These notes report only estimates from a machine-learned model of what the named methods would give, not calculations or measurements. Some random noise has been added.

The entry for Mg(0001) on B-ended aluminium diboride-type MgB2(0001) with 10.5 Ti atoms per square nanometre between them (remark: not checked against measurements) records the estimated r2SCAN impurity-modified work of separation as about 2.8 J/m2.
The value we adopt for the estimated r2SCAN bulk-to-interface segregation energy of an interstitial B atom at the interface between ZrGe and Si(001) (remark: an idealized interface) is -4.2 eV.
Based on estimated HSE06, the pair binding strength (energy by which the neutral pair lies below its separate neutral constituents) for a defect pair in HfZrO4 (Pc) with the W interstitial next to interstitial Pd is estimated at 1.2 eV.
In the estimated r2SCAN description of the Mg/Si(001) interface with As occupying one Si site (remark: an idealized interface), the segregation energy per atom (most stable interface position minus a position inside the semiconductor) is about -0.27 eV.
The solute segregation energy (energy with the dopant at its preferred interface site less that with it in the semiconductor) for Sb on Si(001) with an interstitial Nb atom at the interface (remark: an idealized interface), according to estimated r2SCAN, is -0.9 eV.
The pair dissociation energy (energy needed to split the neutral pair into isolated neutral defects) that estimated HSE06 assigns to an extra Nb atom between lattice sites immediately neighbouring substitutional Al on the Ge site in germanium is 1.2 eV.
With the estimated r2SCAN functional, the segregation energy (final minus initial energy as the dopant leaves the semiconductor interior for the best interface site) for Te substituting for Ge at the interface between Mo3Ge (A15) and Ge(111) (remark: an idealized interface) works out to -2.56 eV.
Estimated HSE06 predicts the neutral-pair binding energy for germanium containing Ru on the Ge sublattice and interstitial Co as nearest neighbours to be about 1.13 eV.
The estimated HSE06 value of the pair binding energy for a complex of Y occupying one Ga site and interstitial Li at nearest-neighbour separation in GaN (P63mc) (remark: all defects neutral) is 0.2 eV.
For a system consisting of a pair of adjacent defects in Ga2O3 (C2/m) comprising Mn at a site normally held by Ga and a single Li interstitial, the estimated HSE06 defect-pair binding energy (all species neutral, positive for attraction) is 0.8 eV.
Within the estimated HSE06 approximation, the neutral binding energy (referenced to the two isolated neutral defects, positive if pairing is favoured) for the nearest-neighbour pair of vanadium substituting for Ge and the W-on-Ge substitution in Ge (Fd-3m) takes the value 1.9 eV.
In this work, the segregation energy (negative when the best interface site is more stable than a site inside the semiconductor) for substitutional Si at the buried interface of RhSi (FeSi type)-covered Ge(110) (remark: an idealized interface) at the estimated r2SCAN level is -0.7 eV.
For a system consisting of the Br-on-Te substitution and one Zr atom in place of a host Cd atom side by side in CdTe (F-43m), the estimated HSE06 neutral-pair binding energy is 0.4 eV.
Our estimated r2SCAN estimate of the separation energy per unit area (after relaxation, impurity kept on the side that minimizes the energy) for the Sr(111)/N-ended Ta2N(-12-11) (ε-Fe2N structure) interface after the addition of an amount of S equivalent to 1.71 ML (remark: not checked against measurements) is 0.9 J/m².
What does estimated r2SCAN give for the interface segregation energy (lowest-energy interface site minus semiconductor bulk site) of C at a site normally held by Si at the interface of Si(001) with an overlayer of TiAl2 (remark: an idealized interface)? -0.7 eV.
